Estimated by a model fitted to DFT

Q: What does surrogate r2SCAN+rVV10 give for fcc Pt(100)/hexagonal ScAl$_{3}$C$_{3}$(0001) (remark: this method failed a lab check: work of separation)?
A: The work of separation is 3.2 J/m².

Task: estimate the surrogate r2SCAN+rVV10 result for tetragonal Zr$_{3}$Te(110)/cubic GaP(110) (remark: this method failed a lab check: work of separation).
Answer: work of separation 3.35 J/m²

Q: What does surrogate r2SCAN+rVV10 give for Mo(110) on a RhSi(001) substrate (remark: this method has passed no lab check, and failed one on pairs that react)?
A: The work of separation is 4.16 J/m².

Task: estimate the surrogate r2SCAN+rVV10 result for B2 VTc(100)/cubic GaSb(110) (remark: this method failed a lab check: work of separation).
Answer: work of separation 3.01 J/m²